Approximate values from a learned model for possibly hypothetical materials

When Cr(110) on top of CoSi(110) is calculated with ML-r2SCAN+rVV10 (remark: this method failed a lab check), the interfacial work of separation is 3.96 J/m2.
When Hf12MgCd2O15 (space group I4/m) is calculated with ML-DFT-r2SCAN, the intrinsic resistivity at 300 K is 58 μΩ-cm.